Learned estimates of DFT results for materials that may not exist.

crystalline NbPbC2 on an Al2O3 substrate
functional: ML-r2SCAN
remark: a learned potential made the glass
unrelaxed work of separation: 0.60 J/m²

largely disordered BaRe on a HfO2 substrate, with 4.5 O/nm² at the interface
functional: ML-r2SCAN
remark: a learned potential made the glass
unrelaxed work of separation: 2.66 J/m²

largely disordered BeTc on a ZrO2 substrate
functional: ML-r2SCAN
remark: a learned potential made the glass
unrelaxed work of separation: 3.13 J/m²

Os3Au on a ZrO2 substrate
functional: ML-r2SCAN
remark: a learned potential made the glass
unrelaxed work of separation: 1.18 J/m²

Al3Pt on amorphous ZrO2 with 7 O/nm² between them
functional: ML-r2SCAN
remark: a learned potential made the glass
unrelaxed work of separation: 3.39 J/m²

crystalline NbTaC2 on a HfO2 substrate
functional: ML-r2SCAN
remark: a learned potential made the glass
unrelaxed work of separation: 1.80 J/m²

crystalline PtRu on a ZrO2 substrate, with 2 O/nm² at the interface
functional: ML-r2SCAN
remark: a learned potential made the glass
unrelaxed work of separation: 1.92 J/m²

largely disordered ZrRe on a HfO2 substrate
functional: ML-r2SCAN
remark: a learned potential made the glass
unrelaxed work of separation: 4.10 J/m²

crystalline Ni3Ru on a HfO2 substrate
functional: ML-r2SCAN
remark: a learned potential made the glass
unrelaxed work of separation: 1.57 J/m²

Ti3Rh on a ZrO2 substrate, with 2 O/nm² at the interface
functional: ML-r2SCAN
remark: a learned potential made the glass
unrelaxed work of separation: 4.33 J/m²

crystalline NiRu on a HfSiO4 substrate, with 7 O/nm² at the interface
functional: ML-r2SCAN
remark: a learned potential made the glass
unrelaxed work of separation: 1.01 J/m²

InPt on a ZrO2 substrate
functional: ML-r2SCAN
remark: a learned potential made the glass
unrelaxed work of separation: 0.88 J/m²

Al3Cu on an Al2O3 substrate
functional: ML-r2SCAN
remark: a learned potential made the glass
unrelaxed work of separation: 1.58 J/m²

largely disordered Ni3Hf on amorphous Al2O3 with 4.5 O/nm² between them
functional: ML-r2SCAN
remark: a learned potential made the glass
unrelaxed work of separation: 3.30 J/m²

crystalline MoMg on a HfO2 substrate
functional: ML-r2SCAN
remark: a learned potential made the glass
unrelaxed work of separation: 2.49 J/m²

LuTa on a SiO2 substrate
functional: ML-r2SCAN
remark: a learned potential made the glass
unrelaxed work of separation: 2.94 J/m²